According to an ML model of a learned potential, amorphous Cl80Mg15Sc5 oxynitride with 20% N has a mass density ρ_m of 3.19 g/cm3.